Machine-learning estimates, not calculations

a film of ScRh3(110) on Na(100) was studied in surrogate r²SCAN+rVV10, where its separation work equals 1.63 J/m^2.
Within surrogate r²SCAN+rVV10, a film of LaRh2(111) on Pt2B(0001) is found to have a separation work of 3.31 J/m^2.
a film of Ta(110) on HoTl(100) was studied in surrogate r²SCAN+rVV10, where its separation work equals 3.21 J/m^2.
Within surrogate r²SCAN+rVV10, a film of Mg(0001) on TiO2(101) (P4_2/mnm) (remark: this method failed a lab check: work of separation) is found to have a separation work of 1.45 J/m^2.
Within surrogate r²SCAN+rVV10, Pmmn Cu3Al(100) on Fm-3m Na2Te(111) (remark: this method failed a lab check: work of separation) is found to have a separation work of 0.55 J/m^2.
Within surrogate r²SCAN+rVV10, a film of MoSi2(110) on ZrTe(10-10) is found to have a separation work of 1.11 J/m^2.
a film of HfSi2(001) on Th(100) was studied in surrogate r²SCAN+rVV10, where its separation work equals 2.81 J/m^2.
Within surrogate r²SCAN+rVV10, a film of AlB2-type YSi2(10-10) on Ag(100) is found to have a separation work of 2.36 J/m^2.
the K-terminated KMgF3(001)–Ag(001) interface was studied in surrogate r²SCAN+rVV10 (remark: this method failed a lab check: a work of adhesion's change between two substrates), where its ideal work of separation (W_sep) equals 0.3 J/m^2.
Within surrogate r²SCAN+rVV10, a film of NaBr(100) on CdTe(100) is found to have a separation work of 0.22 J/m^2.
a film of Rb2Te(110) on SiC(110) (F-43m) was studied in surrogate r²SCAN+rVV10, where its separation work equals 0.84 J/m^2.
Within surrogate r²SCAN+rVV10, P4/mmm CuAu(001) on P-62m CaAgP(10-10) (remark: this method failed a lab check: work of separation) is found to have a separation work of 2.58 J/m^2.